Values estimated by a neural network for real and hypothetical materials (not simulated directly):

Calculations on ordered Ba₀.₅Sr₁.₅Ge (F4̄3m, No. 216) with ML-r²SCAN yield a conduction-band polaron binding energy of 12 meV.
Calculations on Li₃AlGaSiAgTe₇ (I4̄, No. 82) with ML-r²SCAN+rVV10 and r²SCAN yield a conduction-band polaron binding energy of 18 meV.